Approximate values: calculated results with some random noise added.

Method: approximate r2SCAN+rVV10 with HSE06 band edges; property: VBO (BiBrTe − GaS); structure: GaS on BiBrTe (remark: this method failed a lab check: barrier for holes); value: about 1.1 eV.
Result for a PtSeS/PtS2 van der Waals heterostructure (remark: this method failed a lab check: barrier for holes), approximate r2SCAN+rVV10 with HSE06 band edges level, VBO (PtS2 − PtSeS): -0.14 eV.
Using approximate r2SCAN+rVV10 with HSE06 band edges, we find that the VBO (MoSe2 − GaSe) for a GaSe/MoSe2 van der Waals heterostructure (remark: this method failed a lab check: barrier for holes) is about 0.84 eV.
Using approximate r2SCAN+rVV10 with HSE06 band edges, we find that the VBO (SnO − AlOCl) for an AlOCl/SnO van der Waals heterostructure (remark: this method failed a lab check: barrier for holes) is 2.44 eV.
The VBO (Sb2Te2Se − ZrS3) obtained with approximate r2SCAN+rVV10 with HSE06 band edges for a ZrS3/Sb2Te2Se van der Waals heterostructure (remark: this method failed a lab check: barrier for holes) is 1.3 eV.
The value we adopt for the approximate r2SCAN+rVV10 with HSE06 band edges VBO (HfSSe − HfSe2) of a HfSe2/HfSSe van der Waals heterostructure (remark: this method failed a lab check: barrier for holes) is 0.1 eV.
With exchange and correlation described by approximate r2SCAN+rVV10 with HSE06 band edges, the VBO (PtS2 − PdS2) for PdS2 on PtS2 (remark: this method failed a lab check: barrier for holes) is -0.32 eV.
For a BN/CaFI van der Waals heterostructure (remark: this method failed a lab check: barrier for holes), approximate r2SCAN+rVV10 with HSE06 band edges gives the VBO (CaFI − BN) as about 0.00 eV.
What does approximate r2SCAN+rVV10 with HSE06 band edges give for the VBO (PtSTe − PtSeTe) of a PtSeTe/PtSTe van der Waals heterostructure (remark: this method failed a lab check: barrier for holes)? -0.37 eV.
